# Output of a DFT surrogate

Within ML-r2SCAN meta-GGA, Nb3Ru on amorphous ZrO2 with 7 O/nm² between them (remark: a learned potential made the glass) is found to have an unrelaxed work of adhesion of 3.19 J m⁻².